Estimates, from a fitted model

ML-estimated lattice contribution to the thermal conductivity [W/(m K)]
Fe5Ge2 3.93
trigonal Tb7InBi4 (P-3m1) 1.68
Cs5SnSb3 0.338
Cu0.01Bi1.8In0.2Te3 0.65
CaHg2O2 2.31
InCu0.24Ag0.76Te2 1.35
InNi5P0.97Sb0.03 (P4/mmm) 5.7
GaTe3Si 1.46
Ta0.81Co0.8Ni0.2Sb 2.50
Nd3NbPd9S14 2.67
ZrRuSb 5.5
Ce3BiTe7Ge 0.66
In6CuPt3Se13 2.21
Bi2TeCl 0.77
ScTi2Zn4 7.0
Ca0.98Ru3.84C0.16P12.08 8.3